Estimated by a model fitted to DFT

formula, symmetry, case, method, remark, result
silicon, -, vacancy next to vanadium at an interstitial site, surrogate DFT-HSE06, shallow levels aren't counted, transition level above valence band (0/-1) 0.76 eV
4H-silicon carbide, -, nearest-neighbor Be_Si–Pd_Si pair, surrogate DFT-HSE06, shallow levels aren't counted, transition level above valence band (-1/-2) 1.37 eV
sapphire (alumina), -, nearest-neighbor Zn_Al–Ni_i pair, surrogate DFT-HSE06, shallow levels aren't counted, transition level below conduction band (+1/0) 4.79 eV
molybdenite (molybdenum disulfide), P6_3/mmc, nearest-neighbor F_S–Ga_Mo pair, ML-estimated DFT-HSE06, -, binding energy (positive if they attract) (Fermi level at mid-gap) 1.6 eV
zinc telluride, -, nearest-neighbor Ca_Zn–Y_Zn pair, surrogate DFT-HSE06, shallow levels aren't counted, transition level above valence band (+1/-1) 2.14 eV
germanium, -, nearest-neighbor Ag_Ge–Te_Ge pair, ML-DFT-HSE06, -, binding energy (positive if they attract) (Fermi level at the conduction band's bottom) 1.61 eV
beta-silicon nitride, P6_3/m, nearest-neighbor B_Si–N_i pair, surrogate DFT-HSE06, -, binding energy (positive if they attract) (B_Si(0) + N_i(+2) → B_Si–N_i(+2)) 2.62 eV
hexagonal La2O3, P-3m1, "Sc on La's site next to interstitial vanadium (V, which isn't a vacancy)", ML-DFT-HSE06, shallow levels aren't counted, transition level above valence band (0/-1) 4.61 eV